Estimates, from a fitted model

Columns: ML-estimated band gap [electronvolts]; ML-estimated Hill shear modulus [GPa]; ML-estimated bulk modulus [GPa]; ML-estimated thermal conductivity [W/(cm K)]; ML-estimated static dielectric constant
IH2ClO5 | 4.2 10.0 19 0.011 6.7
Lu2Ba0.2Hg0.8O4 | 3.5 54 140 0.017 16.6
PbTe0.5Se0.35O0.0045S0.1455 | 0.32 24.5 46 0.010 302
C5H3BaCl2Cs2 | 4.1 6.5 17 0.010 6.1
I41/amd Ga0.99Eu0.01PO4 | 7.0 29.5 44 0.041 6.0
Cd0.02In0.98Te0.03As0.97 | 0.53 27.2 58 0.10 15.2
Bi1.1Sb0.9Se3 | 0.8 16.1 36 0.0061 94
BiHOS | 1.8 21.0 46 0.012 55
Ga0.8Al1.2Te5 | 1.2 18.4 24 0.0078 21.6
Ga0.42In1.58S3 | 2.4 21.1 50 0.014 12.3
ErZnMo2O8 | 3.6 34.7 100 0.025 11.0
CsSn0.12Ca0.88Br3 | 4.8 9.2 17 0.0050 8.6
Zn2SnSe4 | 1.8 21.1 38 0.024 10.4
Na2Si2Cd3S8 | 3.2 15.7 35 0.011 9.2
Zn0.75Hg0.25Cr2S4 | 1.6 38.0 100 0.030 10.7
BaCuSe0.2Mn0.8F (#129) | 1.7 25.0 54 0.024 11.9